{"compound": "Ga3Pt on amorphous Al2O3", "method": "ML-r2SCAN meta-GGA", "remark": "a learned potential made the glass; this method failed a lab check", "effective work function [eV]": 3.91}
{"compound": "R32 Ni3S2(21-31) on Pm-3m TbMg(110), fit 2", "method": "ML-r²SCAN+rVV10", "remark": "this method failed a lab check", "W_sep [J/m²]": 2.88}
{"compound": "NbOI2Cl", "space_group": "C2/m, #12", "method": "ML-r²SCAN+rVV10", "hole effective mass [m₀]": 1.21}
{"compound": "MoSi2N4 monolayer/AuIn2(111) interface", "method": "ML-r²SCAN+rVV10", "rigid work of separation [J/m²]": 0.29}
{"compound": "NdVO4", "space_group": "I41/amd", "system": "interstitial O, in the growth that favours it most", "method": "ML-r²SCAN with HSE06 band edges", "remark": "further charges may be stable", "formation energy for EF in the middle of the band gap [eV]": 2.48}
{"compound": "NaTaO3/Ba0.5Sr0.5Ti0.25Ge0.75O3, pseudomorphic on LiNbO3(001)", "method": "an ML model of a dielectric-dependent hybrid + SOC", "remark": "this method failed a lab check", "band offset CBM(Ba0.5Sr0.5Ti0.25Ge0.75O3) − CBM(NaTaO3) [eV]": -0.13}
{"compound": "K4AgCuSiF12(112) surface", "space_group": "Immm, #71", "system": "from the bulk band edges", "method": "ML-r²SCAN+U+rVV10", "ionisation energy [eV]": 7.31}
{"compound": "Cr(110) on an α-silicon nitride-structured Si3N4(10−10) substrate", "method": "ML-r²SCAN+rVV10", "remark": "this method failed a lab check", "W_sep [J/m²]": 3.23}
{"compound": "SrRa2ZrN", "space_group": "P4/mmm, #123", "method": "ML-r²SCAN+rVV10", "estimated band gap Eg [eV]": 0.00}
{"compound": "In0.1875Al0.125Ga0.6875As0.75P0.25/AlGaAs (Al fraction 0.4375), pseudomorphic on GaAs(001)", "method": "ML-HSE06 + SOC", "remark": "this method failed a lab check", "band offset VBM(In0.1875Al0.125Ga0.6875As0.75P0.25) − VBM(Al0.4375Ga0.5625As) [eV]": 0.12}
{"compound": "GdAsO4", "space_group": "I41/a", "method": "ML-HSE06 hybrid DFT", "estimated band gap Eg [eV]": 6.23}
{"compound": "bilayer SnTe", "method": "ML-r²SCAN+rVV10", "remark": "this method failed a lab check", "work of separation W_sep [J/m²]": 0.387}
{"compound": "a-Fe82Co10Nb8", "method": "ML-r2SCAN meta-GGA", "remark": "a learned potential made the glass", "mass density (ρ) [g/cm3]": 7.90}
{"compound": "Ba2GaSe5(20-1) surface", "space_group": "C2/m, #12", "system": "from the bulk band edges", "method": "ML-HSE06 hybrid DFT", "ionisation energy [eV]": 4.78}
{"compound": "non-crystalline Se56Sb32Ge12", "method": "ML-r²SCAN+rVV10", "remark": "a learned potential made the glass", "mass density (ρ) [g/cm3]": 5.03}
{"compound": "BeZnIr4S10", "space_group": "P2/m, #10", "method": "ML-HSE06 hybrid DFT", "high-frequency dielectric constant ε∞": 10.4}
{"compound": "TlInGaI3(100) surface", "space_group": "P2_1/m, #11", "method": "ML-r²SCAN+rVV10", "γ_surf [J/m²]": 0.22}
{"compound": "amorphous Ti60Ge24Si16 oxide", "method": "ML-r²SCAN with HSE06's shift", "remark": "a learned potential made the glass; this method failed a lab check", "estimated Tauc gap [eV]": 4.33}
{"compound": "Zr3Sn–a-SiO2 interface", "method": "ML-r2SCAN meta-GGA", "remark": "a learned potential made the glass", "unrelaxed work of adhesion [J/m²]": 1.30}
{"compound": "InAlAs (In fraction 0.4375)/In0.375Al0.625As0.5Sb0.5, pseudomorphic on InAs0.625Sb0.375(001)", "method": "ML-HSE06 + SOC", "remark": "this method failed a lab check", "band offset CBM(In0.375Al0.625As0.5Sb0.5) − CBM(In0.4375Al0.5625As) [eV]": 0.38}
{"compound": "Ti4Zn5Re9Pd4", "space_group": "Cc, #9", "method": "ML-r2SCAN meta-GGA", "formation energy [eV/atom]": -0.31}
{"compound": "AgZnPdF6", "space_group": "P1, #1", "method": "ML-HSE06 hybrid DFT", "estimated band gap Eg [eV]": 1.83}
{"compound": "K2Th2Se5(021) surface", "space_group": "Cmcm, #63", "method": "an ML model of the study of adsorption in HSE06+D4 (starting from r²SCAN+rVV10's structures)", "adsorption energy ΔE_S calculated with HSE06+D4 [eV]": -0.33}
{"compound": "Zn2SiO4", "space_group": "Pnma, #62", "system": "Al_Zn, growth conditions giving the lowest defect formation energy", "method": "ML-r²SCAN with HSE06 band edges", "remark": "further charges may be stable", "formation energy for EF in the middle of the band gap [eV]": -0.41}